1. cesium telluride Cs<sub>2</sub>Te<sub>3</sub> (space group Cm): ML-r²SCAN+rVV10 hole mass 1.23 m_e
2. Y<sub>2</sub>BO (space group C2/m): ML-r²SCAN+D4 bulk modulus 101 GPa
3. Si<sub>0.72</sub>Zr<sub>0.19</sub>B<sub>0.09</sub>O<sub>1.955</sub> glass: ML-r²SCAN+rVV10 (remark: a learned potential made the glass) formation energy -3.04 eV/atom
4. Sr₃SnRuO₇ (space group C2/m, No. 12): ML-DFT-r2SCAN (remark: without LO-TO splitting) highest zone-center phonon frequency 749 cm-1
5. gallium nitride GaN (space group P6<sub>3</sub>mc), Ca<sub>Ga</sub> defect: ML-DFT-HSE06 (remark: further charges may be stable) transition level above valence band (0/-1) 0.48 eV
6. Y<sub>5</sub>AsS<sub>4</sub> (space group Immm): ML-DFT-r2SCAN bulk modulus 95 GPa
7. SiZrLaO<sub>x</sub>N<sub>y</sub> glass (Si:Zr:La = 72:21:7, O:N = 65:35): ML-r²SCAN with HSE06's shift (remark: a learned potential made the glass; this method failed a lab check) estimated Tauc gap 4.07 eV
8. intermetallic SrOs<sub>2</sub>Sn<sub>2</sub> (space group C2/m): ML-DFT-r2SCAN formation energy -0.11 eV/atom
9. Ca6Au(CN2)2N3 (space group I41/a): ML-DFT-r2SCAN mean electron effective mass 1.00 m_e
10. SmFe3Ru2Pt (space group Fm-3m), (221) surface: ML-DFT-r2SCAN work function 3.75 eV
11. C<sub>16</sub>H<sub>48</sub>Sn<sub>8</sub> (space group P-1): ML-r²SCAN+rVV10 hole mass 1.71 m_e
12. vanadium tantalum silicide VTaSi (space group I4/mmm): ML-DFT-r2SCAN plasma frequency 3.73 eV